ML-PBEsol gives the orthorhombic Hf-Mn-Ga compound HfMnGa₂(1 0 0) surface (Pnma, #62) a surface energy σ of 1.94 J m⁻².

ML-r²SCAN gives trigonal Mg₆TiInAg₃Ir (P31m, #157) an estimated electronic band gap of 0.00 eV.